Estimates only: a machine-learned model predicted what each named method would give, and no value below is a calculation or measurement. Some random noise has been added.

Next is the W interstitial at the Ga/Si(110) interface (remark: an idealized interface), where ML-r2SCAN puts the interface segregation energy at -2.64 eV.
The ML-HSE06 number for the neutral-pair binding energy of the W interstitial paired with interstitial Cu at nearest-neighbour distance in InGaAs2 is 0.62 eV.
Evaluating the pair binding energy (energy of the isolated neutral defects minus that of the neutral pair) for the Ge vacancy and Se occupying one Ge site in adjacent positions in the SiGe, ordered as zinc blende (the real alloy is random) lattice with ML-HSE06 gives about 2.70 eV.
The ML-HSE06 result for the neutral complex binding energy of the first-neighbour pair formed by the Se_O substitutional defect and the Co interstitial in tetragonal SrTiO3 is -0.2 eV.
